* a-Mg0.6Be0.4O deposited on GaAs: ML-r2SCAN with hybrid band edges (remark: a learned potential made the glass; this method failed a lab check) ΔE_c (Mg0.6Be0.4O1 relative to GaAs) 2.16 eV
* Sc3BiSe2(001) (C2/c, monoclinic): ML-PBEsol work function φ 3.59 eV
* KMnBr4 (P-1, triclinic): ML-HSE06 predicted band gap E_g 1.38 eV
* YTc3C4 (Pm-3m, cubic): ML-r²SCAN intrinsic resistivity at 300 K 70 μΩ·cm
* magnesium metavanadate (MgV2O6) (Pbcn, orthorhombic), (010)-oriented surface: ML-r2SCAN+U IP 8.33 eV
* In0.125Ga0.875As0.125Sb0.875/In0.25Al0.75As0.25Sb0.75 heterojunction (substrate: AlSb(001)): ML-HSE06+SOC (remark: this method failed a lab check) ΔE_c (In0.25Al0.75As0.25Sb0.75 relative to In0.125Ga0.875As0.125Sb0.875) 0.69 eV
* Ti0.55Si0.45O2 glass: ML-r²SCAN (remark: a learned potential made the glass) dielectric constant κ (static) 10.6
* NaLiPbCl4 (Imma), (103) surface, from the bulk band edges: ML-HSE06 IP 7.04 eV
* Zr6FO12 (P-1, triclinic): ML-r2SCAN and HSE06 low-frequency dielectric constant 21.5
* NbV3O10 (P2_1, monoclinic): ML-r2SCAN+U hole eff. mass 4.4 mₑ
* a-SiO2/a-HfO2 interface with Be–V oxide interlayer (cation ratio 50:50, total cation dose 3.6×10¹⁴ cm⁻²): ML-r²SCAN (remark: a learned potential made the glass; this method failed a lab check; the HfO2 is largely crystalline) threshold voltage shift ΔV_th -0.007 V
* Tl(0001) on Al2O3(01−12) (corundum structure): ML-r2SCAN+rVV10 with HSE06 band edges n-type SBH 3.73 eV